ML estimates for possibly hypothetical materials (not calculations)

Calculations on the (110) surface of Fe3Ge4 in I41/a with ML-r2SCAN meta-GGA yield a work function of 4.65 eV. Calculations on melt-quenched amorphous S-Ge-Se (20 at.% Ge and 6 at.% Se, balance S) with ML-r2SCAN+D3 (remark: a learned potential made the glass) yield a formation energy of -0.12 eV/atom. Calculations on Na4GeBiH9S7 in P4/nnc, No. 126 with ML-r2SCAN and r2SCAN+rVV10 yield an electronic permittivity of 4.02. With ML-r2SCAN+rVV10, we obtain for melt-quenched amorphous HfAlSiON (22.8 at.% Hf, 6.7 at.% Al, 5.6 at.% Si, 61 at.% O and 3.9 at.% N) (remark: a learned potential made the glass) a density of 7.46 g/cm³. With ML-HSE06 hybrid DFT, we obtain for Na2MnSe2 in Ibam, No. 72 an estimated band gap of 3.13 eV. Calculations on Hf8CdAl2CaN5 in P3m1, No. 156 with ML-DFT (PBEsol) yield a bulk modulus of 155 GPa. Calculations on LaSr3Ni in Pm-3m, No. 221 with ML-r2SCAN meta-GGA yield an estimated band gap of 0.00 eV. With ML-r2SCAN+rVV10, we obtain for Fd-3m Si(110) on P63/mmc BN(0001) (remark: this method failed a lab check) a work of separation of 0.27 J/m². Calculations on a tetragonal LaOCl(001)/orthorhombic BaB2Se6(001) stack with ML-r2SCAN+rVV10 with HSE06 band edges yield a valence offset (film less substrate) of -1.89 eV. Calculations on VGeSi in C2/c, No. 15 with ML-r2SCAN meta-GGA yield a mean linear thermal expansion at 300 K of 10.2 ppm/K. Calculations on a film of Cd3Zn on a-HfSiO4 with ML-r2SCAN meta-GGA (remark: a learned potential made the glass) yield a unrelaxed work of separation of 0.33 J/m². Calculations on a CaB2S4(11-1) slab in P1, No. 1 with ML-r2SCAN meta-GGA yield a surface energy of 0.33 J/m2. Calculations on RuO2/CdSe(000-1) with ML-r2SCAN meta-GGA yield an interface energy of 0.16 J/m². With ML-r2SCAN with HSE06 band edges, we obtain for C on P's site in MgP2 in P43212 (remark: further charges may be stable) a transition level above valence band (0/-1) of 1.02 eV. Calculations on Zr3Ti3CoAs2 in P-4, No. 81 with ML-r2SCAN meta-GGA yield a bulk modulus of 140 GPa. With ML-r2SCAN meta-GGA, we obtain for LiCuAl2O4 in I-4, No. 82 (remark: without LO-TO splitting) a highest zone-center phonon frequency of 798 cm-1.